1. tetragonal ZnScGaO4 (zinc scandium gallium oxide) (#95), gallium vacancy (V(Ga)): ML-r2SCAN+rVV10 with HSE06 band edges (remark: further charges may be stable) (0/1+) CTL above the VBM 1.17 eV
2. tetragonal Ra2YFO3 (#129), fluorine vacancy (V(F)): ML-r2SCAN with HSE06 band edges (remark: further charges may be stable) (0/1+) CTL above the VBM 3.38 eV
3. monoclinic ordered Al0.5In0.5As0.6P0.4 (#10), aluminum vacancy (V(Al)): ML-HSE06 hybrid DFT (remark: further charges may be stable) (0/1+) CTL above the VBM 0.49 eV
4. Dy2MgS4 (Pbam), S on Mg's site: ML-r2SCAN with HSE06 band edges (remark: further charges may be stable; 4f levels left out) (0/1+) CTL above the VBM 0.66 eV
5. Bi2Ti2O7 (C2/m), Nb on Ti's site: ML-r2SCAN with HSE06 band edges (remark: further charges may be stable) (0/1+) CTL above the VBM 3.28 eV
6. rhombohedral AgTaF6 (silver hexafluorotantalate) (#148), fluorine self-interstitial (F(i)): ML-r2SCAN with HSE06 band edges (remark: further charges may be stable) (0/1+) CTL above the VBM 0.68 eV
7. tetragonal K2CdSnS4 (potassium cadmium tin sulfide) (#121), dysprosium replacing cadmium (Dy(Cd)): ML-HSE06 hybrid DFT (remark: further charges may be stable; 4f levels left out) (0/1+) CTL above the VBM 2.70 eV
8. cubic IrPS (#198), bromine replacing sulfur (Br(S)): ML-DD-RSH-CAM (remark: further charges may be stable) (0/1+) CTL above the VBM 2.31 eV
9. trigonal NaSbTeO6 (#163), fluorine replacing oxygen (F(O)): ML-DD-RSH-CAM (remark: further charges may be stable) (0/1+) CTL above the VBM 5.18 eV
10. rhombohedral Zn3In2Te6 (zinc indium telluride) (#146), tellurium-on-indium antisite (Te(In)): ML-r2SCAN+rVV10 with HSE06 band edges (remark: further charges may be stable) (0/1+) CTL above the VBM 0.54 eV
11. orthorhombic Au3NbSe2S2 (#35), sulfur vacancy (V(S)): ML-r2SCAN with HSE06 band edges (remark: further charges may be stable) (0/1+) CTL above the VBM 0.01 eV
12. cubic Nd12GeO20 (#197), cesium replacing germanium (Cs(Ge)): ML-HSE06 hybrid DFT (remark: further charges may be stable; 4f levels left out) (0/1+) CTL above the VBM 1.11 eV
13. CdSnAsP (I212121), N on P's site: ML-HSE06 hybrid DFT (remark: further charges may be stable) (0/1+) CTL above the VBM 0.01 eV
14. tetragonal FrNa3Pu4O16 (francium sodium plutonium oxide) (#123), nickel replacing francium (Ni(Fr)): ML-HSE06 hybrid DFT (remark: further charges may be stable) (0/1+) CTL above the VBM 1.26 eV
15. tetragonal BiOI (bismuth(III) oxyiodide) (#129), tellurium replacing iodine (Te(I)): ML-r2SCAN+rVV10 with HSE06 band edges (remark: further charges may be stable) (0/1+) CTL above the VBM 0.57 eV
16. CaSc4Al6O16 (C2/m), Si on Al's site: ML-r2SCAN with HSE06 band edges (remark: further charges may be stable) (0/1+) CTL above the VBM 5.32 eV
17. tetragonal CuGaTe2 (copper gallium ditelluride) (#122), nickel replacing copper (Ni(Cu)): ML-DD-RSH-CAM (remark: further charges may be stable) (0/1+) CTL above the VBM 0.82 eV
18. orthorhombic C4H4O6Pb (#19), chlorine replacing oxygen (Cl(O)): ML-r2SCAN with HSE06 band edges (remark: further charges may be stable) (0/1+) CTL above the VBM 2.87 eV
19. triclinic Gd(NO3)3·6H2O (#2), gadolinium vacancy (V(Gd)): ML-DD-RSH-CAM (remark: further charges may be stable) (0/1+) CTL above the VBM 2.88 eV
20. HgMg7Te8 (F-43m), Te on Mg's site: ML-r2SCAN+rVV10 with HSE06 band edges (remark: further charges may be stable) (0/1+) CTL above the VBM 0.73 eV
21. K3Lu(PO4)2 (P21/m), Lu vacancy: ML-r2SCAN with HSE06 band edges (remark: further charges may be stable) (0/1+) CTL above the VBM 0.83 eV
22. monoclinic Li3TaO4 (trilithium tantalate) (#15), fluorine replacing oxygen (F(O)): ML-r2SCAN with HSE06 band edges (remark: further charges may be stable) (0/1+) CTL above the VBM 4.79 eV
23. cubic ordered Mg0.25Zn0.75Se (#215), tantalum replacing zinc (Ta(Zn)): ML-r2SCAN with HSE06 band edges (remark: further charges may be stable) (0/1+) CTL above the VBM 2.23 eV
24. triclinic C6H5K2NaO7 (dipotassium sodium citrate) (#2), tellurium replacing oxygen (Te(O)): ML-HSE06 hybrid DFT (remark: further charges may be stable) (0/1+) CTL above the VBM 1.42 eV